These calculated values have been blurred a little, so none is exact.

We report the approximate r2SCAN minimum segregation energy for Ag with Ti in solid solution (450 K) as about -0.09 eV.
For the 3D migration barrier of interstitial iron diffusion in GaAs (gallium arsenide) (1+ charge state, unpaired electrons: 3) (remark: The search reached its limit of time before it had tried every likely hop, so a lower path is likelier than usual), approximate r2SCAN yields about 0.07 eV.
In the case of a bilayer with In2Se3-up on top of BiI3 (remark: this method failed a lab check: barrier for holes), the valence band offset of BiI3 with respect to In2Se3-up from approximate r2SCAN+rVV10 with HSE06 band edges is -0.32 eV.
For the Ga_{Sn}-H_{i} complex in tetragonal rutile tin dioxide, we find the approximate PBE0 pairing energy (positive = bound) for Ga_{Sn}⁰ + H_{i}⁺¹ ⇌ (Ga_{Sn}-H_{i})⁺¹ to be 0.5 eV.
The entry for a Σ3(112) grain boundary in Mo with C in hole 1 records the approximate r2SCAN (VASP, on a learned potential's structure, cutoff ev: 450, mesh ang: 32, semicore: True) mean segregation energy ΔE_seg per point defect as -1.67 eV.
With the approximate HSE06 functional, the (+1/−1) defect level below the bottom of the conduction band for F on O's site next to La on Al's site in alpha-Al2O3 (R-3c) works out to about 0.14 eV.
Modelling interstitial antimony diffusion in ordered Si0.5Ge0.5 (F-43m, No. 216, ordered zinc-blende, 1+ charge state) (remark: In r2SCAN a form with the displaced host atom further from the guest, or the host further rearranged, lies up to 0.2 eV below the lowest compact form; In r2SCAN the search met a form with two or more host atoms on other elements' sites, 1.3 eV under the path's top) with approximate r2SCAN, one finds that the 3D migration barrier is about 0.7 eV.
[approximate HSE06] The pairing energy (positive = bound) for Ge_{Zr}⁰ + O_{i}⁺² ⇌ (Ge_{Zr}-O_{i})⁺² for Ge on Zr's site next to interstitial O in monoclinic ZrO2 (P21/c) is 0.28 eV.
If you need the ΔE_seg (bulk Ge → interface) for bismuth occupying Ge or Si lattice sites at the interface of germanium on (001)-oriented silicon (1.69×10¹⁴ atoms/cm²), approximate HSE06 gives about -0.1 eV.
For reference, the approximate r2SCAN (+5/+3) defect level above the top of the valence band for the C_{O}-Nb_{Zr} complex in monoclinic zirconia (P21/c, No. 14) (remark: the host may rearrange around C_O–Nb_Zr(+5); C_O–Nb_Zr(+5) may not be converged) is about 1.8 eV.
Here the pairing energy (positive = bound) for neutral defects for the Ga_{Si}-F_{i} complex in zinc-blende Si0.5Ge0.5 (ordered alloy) (remark: Ga_Si–F_i(0) can rearrange into a lower defect; Ga_Si–F_i can rearrange into a lower defect; F_i can rearrange into a lower defect) is given by approximate HSE06 as about 0.8 eV.
For Pd(111) bonded to fluorite-type CdF2(110) (remark: this method failed a lab check: a work of adhesion's change between two substrates), we find the approximate r2SCAN+rVV10 ideal work of separation to be 1.20 J/m^2.
Question: For interstitial fluorine diffusion in GeO2 (germanium dioxide) (P42/mnm, No. 136, rutile, 1- charge state), what is the migration energy barrier along the [0 0 1] direction in approximate r2SCAN? Answer: 0.44 eV.
What does approximate r2SCAN+rVV10 with HSE06 band edges give for the electron barrier height of a VN(100) [Fm-3m] contact on BaZnF4(010) [Cmc21] (remark: this method failed a lab check: a barrier's change between two metals on one substrate)? about 1.07 eV.
For a bilayer with MoSSe on top of PtSe2 (remark: this method failed a lab check: barrier for holes), approximate r2SCAN+rVV10 with HSE06 band edges gives the valence band offset of PtSe2 with respect to MoSSe as about -0.33 eV.
This section concerns a bilayer with W0.5Mo0.5Se2 on top of HfS2, whose conduction band offset of Mo0.5W0.5Se2 with respect to HfS2 in approximate r2SCAN+rVV10 with HSE06 band edges is 1.50 eV.
The value we adopt for the approximate r2SCAN single-vacancy formation energy of vacancy-assisted diffusion of substitutional niobium on tantalum sites in Ta (tantalum) (Im-3m, No. 229, bcc) is about 2.97 eV.
